## AgIn5Te8 (P-42m)
ML-DFT (r2SCAN) results
static relative permittivity: 12.9

## HfSbBr8 (C2)
ML-r2SCAN+rVV10 results
predicted band gap: 0.35 eV

## Zn₅Cr₅Si₃Pb₂O₂₅ (P-1)
ML-r2SCAN+U results
me*: 6.4 mₑ

## AlₓGa₁₋ₓSb (x = 0.3125)–In₀.₁₈₇₅Al₀.₈₁₂₅As₀.₂₅Sb₀.₇₅ heterointerface, pseudomorphic on InP(001)
ML-HSE06 + SOC results
remark: this method failed a lab check
band offset VBM(Al₀.₃₁₂₅Ga₀.₆₈₇₅Sb) − VBM(In₀.₁₈₇₅Al₀.₈₁₂₅As₀.₂₅Sb₀.₇₅): 0.38 eV

## NaInPo2 (I4/mcm)
ML-r2SCAN+rVV10 results
predicted band gap: 0.49 eV

## P21/c MoO2(10-1) on P21/c TaON(100)
ML-r2SCAN+rVV10 results
remark: this method failed a lab check
work of separation: 2.74 J/m^2

## ordered MgAl₀.₂₅In₀.₇₅AgSe₃ (I4mm)
ML-DFT (r2SCAN) results
electronic contribution to the dielectric constant from r2SCAN: 6.44

## Dy3ScS6 (Ia-3), H on S's site
ML-hybrid DFT (HSE06) results
remark: further charges may be stable; 4f levels left out
trap level Et − Ev (0/+): 2.55 eV

## TlFeSbF6 (P1)
ML-r2SCAN+U results
predicted band gap: 3.01 eV

## CaPdP₂O₇ (Imma), oxygen-site carbon (C(O))
ML-r2SCAN with HSE06 band edges results
remark: further charges may be stable
trap level Et − Ev (-/0): 1.40 eV

## amorphous Zr₀.₇₉Ti₀.₁₅Hf₀.₀₆O₂
ML-r2SCAN with HSE06's shift results
remark: a learned potential made the glass; this method failed a lab check
predicted optical band gap (Tauc): 4.47 eV

## Y4Pd12P (Im-3m)
ML-DFT (r2SCAN) results
plasma frequency: 3.03 eV